Surrogate-model predictions

Crystal	Space group	Case	Functional	Remark	Result
C	Fd-3m	Si on C's site next to interstitial Fe	ML-predicted HSE	shallow levels aren't counted	transition level above valence band (+1/0) 3.49 eV
A-La2O3	-	substitutional scandium impurity at the lanthanum site neighboring a substitutional tin impurity at the lanthanum site	ML-predicted HSE	-	binding energy (positive if they attract) (Fermi level at the conduction band's bottom) -0.06 eV
wurtzite BeO	-	substitutional boron impurity at the beryllium site neighboring a substitutional nickel impurity at the beryllium site	ML-HSE	-	binding energy (positive if they attract) (B_Be(-3) + Ni_Be(-2) → B_Be–Ni_Be(-5)) -0.55 eV
diamond cubic Si	Fd-3m	Al on Si's site next to Bi on Si's site	ML-predicted HSE	-	binding energy (positive if they attract) (between neutral defects) 1.78 eV
Si2N2O	Cmc2_1	substitutional indium impurity at the silicon site neighboring the potassium interstitial	ML-predicted HSE	shallow levels aren't counted	transition level below conduction band (0/-2) 0.78 eV
β-Ga2O3	C2/m	N on O's site next to interstitial Cu	estimated HSE	-	binding energy (positive if they attract) (between neutral defects) 2.63 eV
HfZrO4	Pc	substitutional arsenic impurity at the hafnium site neighboring a substitutional silicon impurity at the hafnium site, an ordered alloy	surrogate HSE	-	binding energy (positive if they attract) (As_Hf(+1) + Si_Hf(+1) → As_Hf–Si_Hf(+2)) 0.52 eV
wurtzite AlN	P63mc	Ge on Al's site next to interstitial Ni	ML-estimated HSE	-	binding energy (positive if they attract) (Ge_Al(+1) + Ni_i(+1) → Ge_Al–Ni_i(+2)) -0.63 eV